README: all listed values are machine-learned estimates of what the stated method would give and should not be cited as calculations or measurements. Some random noise has been added.

Estimated association energy (positive = bound) for neutral pair from neutral constituents for the Mn–Sr complex (Mn_i–Sr_Si) in zinc-blende SiGe (F-43m, an ordered alloy) (ML-predicted hybrid DFT (HSE06)): about 1.81 eV.
Here the minimum segregation energy (interface minus semiconductor interior, at the most favourable site) for an interface between W and Si(110) containing a single B atom replacing Si (remark: an idealized interface) is given by ML-predicted DFT (r2SCAN) as about -0.9 eV.
The complex binding energy (neutral defects, > 0 is attractive) for interstitial Al next to interstitial Ni in theta-Al2O3 (C2/m), according to ML-predicted hybrid DFT (HSE06), is about 0.2 eV.
With exchange and correlation described by ML-predicted DFT (r2SCAN), the segregation energy per dopant atom for the Ta interstitial located at the Si(111)/Ni₂B boundary (remark: an idealized interface) is -2.27 eV.
The ML-predicted hybrid DFT (HSE06) data give the E_bind (neutral defects, energy cost of separating the pair) for a defect pair of a substitutional Zn impurity and a substitutional Si impurity (ZnGe–SiGe) in diamond-cubic Ge (Fd3̄m) as about 0.0 eV.
For the La(Al)-As(N) complex in wurtzite aluminum nitride (P6_3mc, hexagonal), the binding energy of the complex (positive means attraction) for neutral pair from neutral constituents at the ML-predicted hybrid DFT (HSE06) level of theory is about -0.53 eV.
We consider the Ni_i defect at the CaGe₂ (CaSi2 type)/Si(111) interface (remark: an idealized interface), for which the ML-predicted DFT (r2SCAN) solute segregation energy (energy with the dopant at its preferred interface site less that with it in the semiconductor) is -0.74 eV.
ML-predicted hybrid DFT (HSE06) predicts the binding energy of the complex (positive means attraction) for neutral defects for the Ga_Si–Ta_i center in diamond cubic Si (Fd-3m, no. 227) to be about 1.86 eV.
The short answer is that the ML-predicted hybrid DFT (HSE06) Eb for neutral defects (isolated defects minus complex) for the F_Si–Li_i pair in silicon is 1.5 eV.
